Approximate values from a learned model for materials that may not exist (not simulated directly).

ML-HSE06 run on MnCd3Te4 (I-42m) finished: predicted E_g = 1.98 eV
ML-HSE06 run on C12H17Cl2N2O3Re (P1) finished: predicted E_g = 3.28 eV